Machine-learning estimates, not calculations

| Crystal | Theory | Remark | Work of separation [J/m²] |
|---|---|---|---|
| ScAl₃(110)/BaO(100) junction | ML-r2SCAN+rVV10 | this method failed a lab check: work of separation | 1.5 |
| Nb(100)/Rb₂SnCl₆(100) junction | ML-r2SCAN+rVV10 | this method failed a lab check: work of separation | 0.6 |
| Th(100)/NdZn(100) junction | ML-r2SCAN+rVV10 | - | 2.5 |
| Pm-3m ScPt(110) on Fm-3m Mg2Sn(111) | ML-r2SCAN+rVV10 | this method failed a lab check: work of separation | 1.4 |
| Ba₄As₂O(110)/hexagonal CdSe(101̄0) junction | ML-r2SCAN+rVV10 | - | 0.7 |
| P-62m TaN(10-10) on Pm-3m TbHg(111) | ML-r2SCAN+rVV10 | - | 3.7 |
| TeO₂(101)/InSb(100) junction | ML-r2SCAN+rVV10 | - | 0.6 |
| Sr(001) bonded to Mg-terminated KMgF₃(001) (cubic perovskite type) | ML-r2SCAN+rVV10 | this method failed a lab check: a work of adhesion's change between two substrates | 0.4 |